compound; space group; case; theory; ionization potential [eV]
ordered Ba0.875Sr0.125P2; No. 12; (10-1) facet; ML-r²SCAN; 3.43
C14H8O4; No. 14; (001) facet; ML-r²SCAN; 5.52
Ga2AlTe3; C2/m; (20-1) surface; ML-r²SCAN+rVV10; 5.24
Cd7BeIn16I32; C2/m; (10-1) surface; ML-r²SCAN; 5.45
Li6SiMoPb12O20; No. 217; (111) facet; ML-r²SCAN+rVV10; 4.50
MgK2O2; No. 2; (01-1) facet; ML-r²SCAN; 2.56
RuSr4O6; No. 167; (02-21) facet; ML-r²SCAN; 2.32
Tl2SrSe2; R-3m; (10-14) surface; ML-r²SCAN; 4.07